Predictions of a model fitted to DFT for real and hypothetical materials:

crystal; symmetry; system; method; remark; result
cubic titanium(IV) nitride (Ti3N4); I-43d; -; ML-r²SCAN; -; formation energy -1.49 eV/atom
triclinic Ca(AsF6)F; P-1; -; ML-HSE; -; electronic permittivity 2.01
monoclinic GeMn2Ti2S8; C2/m; -; ML-r²SCAN; -; formation energy -1.07 eV/atom
orthorhombic Li2SiSe2S; Cmc2_1; O at the S position, under the most favorable growth conditions for the defect; ML-r²SCAN+rVV10 with HSE06 band edges; further charges may be stable; formation energy with Fermi level in mid gap 0.98 eV